Machine-learning estimates for materials that may not exist (not first-principles results).

At the ML-r2SCAN meta-GGA level, a single titanium impurity atom in aluminum (space group P63/mmc, #194) shows a heat of solution ΔH_sol from the pure element of -1.1 eV.
At the ML-r2SCAN meta-GGA level, a single boron impurity atom in zirconium (space group P63/mmc, #194) shows a heat of solution ΔH_sol from the pure element of 0.1 eV.